Approximate values: calculated results with some random noise added.

Note on B substituting for Si in atomic layer 1 of the interface between amorphous Co0.50Si0.50 and Si (site 1, coordinated by 3 Co and 2 Si, sample 1): bulk-to-site segregation energy with approximate HSE06 (VASP, unrelaxed, k points: 2) is -0.65 eV.
In this work, the bulk-to-site segregation energy for the boron dopant replacing silicon at site 1 of atomic plane 4 (coordinated by 4 Si) at the interface between silicon and amorphous Ti0.50Si0.50, sample 26 at the approximate HSE06 (VASP, unrelaxed, k points: 2) level is -1.27 eV.
In the case of P for Si in the film (site 1, with 1 Ni and 3 Si as neighbours) at a contact of amorphous Ni0.50Si0.50 on Si, sample 3, the bulk-to-site segregation energy from approximate r2SCAN (Ansatz, on VASP's structure, k points: 4) is -0.80 eV.
The approximate r2SCAN (VASP, unrelaxed) number for the bulk-to-site segregation energy of the phosphorus dopant occupying silicon site 3 (surrounded by 4 Si) in atomic plane 5 of wide sample 4 of an amorphous Ti0.50(Si,Ge)0.50 contact to Si0.5Ge0.5 is -0.53 eV.
Going by approximate HSE06 (Ansatz, unrelaxed, spin orbit: False), the bulk-to-site segregation energy for Sb for Si in plane 3 (site 1, with 4 Si as neighbours) at a contact of amorphous Ti0.50Si0.50 on Si, sample 17 should be -0.2 eV.
[approximate r2SCAN (Ansatz, on VASP's structure, spin orbit: False)] The bulk-to-site segregation energy for As substituting for Si in atomic layer 1 of the interface between amorphous Pt0.50Si0.50 and Si (site 1, coordinated by 2 Pt and 2 Si, sample 2) is -0.6 eV.
Turning to Ga_Si at the a-Ti0.50(Si,Ge)0.50/Si0.5Ge0.5 contact (sample 3, plane 2, site 2, neighbours: 2 Ge, 2 Si), the approximate r2SCAN (Ansatz, on VASP's structure) bulk-to-site segregation energy amounts to -0.18 eV.
Evaluating the bulk-to-site segregation energy for the indium dopant replacing silicon at site 4 of atomic plane 2 (coordinated by 4 Si) at the interface between silicon and amorphous Mo0.33Si0.67, sample 2 with approximate HSE06 (VASP, unrelaxed) gives about -0.6 eV.
With the approximate HSE06+SOC functional, the bulk-to-site segregation energy for sample 2 of the Si0.5Ge0.5/amorphous Ti0.50(Si,Ge)0.50 junction with Si replaced by Al at site 2 of plane 2 (neighbour shell of 1 Ti, 2 Ge and 2 Si) works out to -1.08 eV.
Estimated bulk-to-site segregation energy for the boron dopant replacing silicon at site 2 of atomic plane 3 (coordinated by 4 Si) at the interface between silicon and amorphous Ni0.50Si0.50, sample 1 (approximate r2SCAN (VASP, relaxed, k points: 4)): about -0.33 eV.
Next is substitutional Ga on Si site 5 (2 Ti and 3 Si neighbours) in plane 1 of the a-Ti0.50Si0.50/Si contact (wide sample 9), where approximate r2SCAN (VASP, unrelaxed) puts the bulk-to-site segregation energy at -1.1 eV.
Within approximate r2SCAN (VASP, relaxed, spin orbit: False), the bulk-to-site segregation energy for Sb substituting for Ge in the amorphous Ti0.50(Si,Ge)0.50 contact film on Si0.5Ge0.5 (site 4 with 1 Ti, 3 Ge and 1 Si neighbors, wide sample 8) comes to -1.23 eV.
The approximate HSE06+SOC value of the bulk-to-site segregation energy for the Se impurity occupying the Si site with 2 Ti, 2 Ge and 1 Si neighbours at the interface between Si0.5Ge0.5 and amorphous Ti0.50(Si,Ge)0.50 (plane 1, site 3, wide sample 3) is -2.4 eV.
